crystal; space group; system; method; result
LaRh4P3; #123; -; ML-r²SCAN; B/G ratio 2.4
Si4P6H12C3O5; #143; -; ML-r2SCAN+rVV10; elastic tensor component C33 14 GPa
Ti4Pd3Cu2; #12; -; ML-r²SCAN; absorption cross section per unit volume of a small sphere in water from 700 to 1350 nm 5.2 μm²/μm³
ordered Zn0.25Cd0.75Te; #38; -; ML-r2SCAN+rVV10; linear pressure coefficient of E_g 71 meV/GPa
Y3RuPd2; #123; -; ML-r²SCAN; ε″ (interband, 0.5 eV) 50
CaNiTiO4; C2; -; ML-r2SCAN+U; predicted smallest direct band-gap energy E_g,dir 2.9 eV
Ti4Ni3Ge; #25; -; ML-r²SCAN; energy of the lowest-lying plasmon 16 eV
Y2Pd3AuSn4; #115; -; ML-r²SCAN; CIE 1976 lightness 76
NbGeO4; #15; -; ML-r2SCAN+U; lateral contraction ratio ν 0.28
W3O8; #13; -; ML-r2SCAN+U; net spin moment 0.00 μB per atom
Gd3Mn; #63; -; ML-r²SCAN; reflectivity at 450 nm 48 %
Fe2RhTc3Ga4; #115; -; ML-r²SCAN; ε″ (interband, 3 eV) 17
MnFe3Sn8; #123; -; ML-r²SCAN; largest atomic magnetic moment 3.7 μB
Sr(AsF6)F; #2; -; ML-r2SCAN+rVV10; n-type DOS effective mass 1.0 m_0
MnSiGe; #129; point defect Va_{Ge}[0], Ge-rich conditions; ML-r²SCAN; E_f (unrelaxed) 1.6 eV
MnAl(001)/ZnO(11-20) interface; -; -; ML-r2SCAN+rVV10; minimum distance across the interface d_min 1.9 Å